Estimated by a model fitted to DFT

| Compound | Theory | Remark | Result |
|---|---|---|---|
| TaB (010)/NbSi₂ (101̄0) interface | estimated r2SCAN+rVV10 | - | work of separation per unit area 4.67 J m⁻² |
| CoGa₃ (111)/fcc Co (111) interface | estimated r2SCAN+rVV10 | - | work of separation per unit area 3.17 J m⁻² |
| VB₂ (101̄2)/hexagonal NbN (101̄2) interface | estimated r2SCAN+rVV10 | - | work of separation per unit area 6.61 J m⁻² |
| Hf₃Ge (100)/ScPt₃ (100) interface | estimated r2SCAN+rVV10 | - | work of separation per unit area 5.14 J m⁻² |
| Co₂MnGe (110)/Sc₂Se₃ (001) interface | estimated r2SCAN+rVV10 | this method failed a lab check: work of separation | work of separation per unit area 1.48 J m⁻² |
| Pnnm CuSe2(010) on Pm-3m RuAl(110) | estimated r2SCAN+rVV10 | - | work of separation per unit area 2.24 J m⁻² |
| Pm-3m Cu3Au(100) on P4/nmm BaZrN2(001) | estimated r2SCAN+rVV10 | this method failed a lab check: work of separation | work of separation per unit area 1.06 J m⁻² |
| P63/mmc Hf(10-10) on P4/mmm MnPd(110) | estimated r2SCAN+rVV10 | - | work of separation per unit area 3.84 J m⁻² |
| Ga (010)/PtSi (210) interface | estimated r2SCAN+rVV10 | this method has passed no lab check, and failed one on pairs that react | interface separation energy 1.99 J m⁻² |
| HfSi₂ (021)/MoO₃ (100) interface | estimated r2SCAN+rVV10 | this method failed a lab check: work of separation | work of separation per unit area 1.87 J m⁻² |
| R-3m Ti5Al2C3(0001) on Pm-3m TbMg(100) | estimated r2SCAN+rVV10 | - | work of separation per unit area 2.96 J m⁻² |
| Lu (101̄0)/NbB (010) interface | estimated r2SCAN+rVV10 | - | work of separation per unit area 3.76 J m⁻² |
| Ca₂Si (011)/PbF₂ (111) interface | estimated r2SCAN+rVV10 | - | work of separation per unit area 1.4 J m⁻² |
| SrGeTeO₆ (0001)/Na₃As (0001) interface | estimated r2SCAN+rVV10 | - | work of separation per unit area 1.44 J m⁻² |
| P-3m1 Ge2As2Te5(0001) on Fm-3m LiI(111) | estimated r2SCAN+rVV10 | - | work of separation per unit area 0.31 J m⁻² |
| GaSb (100)/LaCuO₂ (011̄2) interface | estimated r2SCAN+rVV10 | - | work of separation per unit area 0.81 J m⁻² |
| SrAg₅ (112̄1)/Nb₅Ge₃ (110) interface | estimated r2SCAN+rVV10 | - | work of separation per unit area 2.38 J m⁻² |
| CuTe (001)/Cr₅B₃ (112) interface | estimated r2SCAN+rVV10 | - | work of separation per unit area 2.28 J m⁻² |
| FePt (101)/PtCoO₂ (0001) interface | estimated r2SCAN+rVV10 | - | work of separation per unit area 4.94 J m⁻² |
| Pt (100)/La₂Si₂O₇ (001) interface | estimated r2SCAN+rVV10 | this method failed a lab check: work of separation | work of separation per unit area 1.28 J m⁻² |
| BeO (101̄0)/MgF₂ (110) interface | estimated r2SCAN+rVV10 | - | work of separation per unit area 0.64 J m⁻² |
| Fm-3m CaTe(100) on F-43m GaP(110) | estimated r2SCAN+rVV10 | - | work of separation per unit area 0.32 J m⁻² |
| Ag₃Sn (021)/YB₂ (101̄0) interface | estimated r2SCAN+rVV10 | - | work of separation per unit area 2.4 J m⁻² |
| Fd-3m HfW2(111) on Pmmn Cu3Al(100) | estimated r2SCAN+rVV10 | - | work of separation per unit area 4.24 J m⁻² |
| NbP (103)/YH₂ (111) interface | estimated r2SCAN+rVV10 | - | work of separation per unit area 2.02 J m⁻² |
| PdCoO₂ (011̄2)/Sr (101̄1) interface | estimated r2SCAN+rVV10 | - | work of separation per unit area 2.3 J m⁻² |
| Cs₂TeBr₆ (111)/hexagonal Si₃N₄ (0001) interface | estimated r2SCAN+rVV10 | - | work of separation per unit area 0.62 J m⁻² |
| Fd-3m YRh2(110) on Fm-3m CdF2(110) | estimated r2SCAN+rVV10 | this method failed a lab check: work of separation | work of separation per unit area 2.58 J m⁻² |
| YMg (100)/Hf₂Si (101) interface | estimated r2SCAN+rVV10 | - | work of separation per unit area 2.47 J m⁻² |
| PdCu₃ (100)/ZrGe (010) interface | estimated r2SCAN+rVV10 | - | work of separation per unit area 3.14 J m⁻² |
| Ni₂In₃ (011̄1)/Nb₆C₅ (021) interface | estimated r2SCAN+rVV10 | - | work of separation per unit area 2.39 J m⁻² |
| YMg (110)/GdGaO₃ (100) interface | estimated r2SCAN+rVV10 | this method failed a lab check: work of separation | work of separation per unit area 2.45 J m⁻² |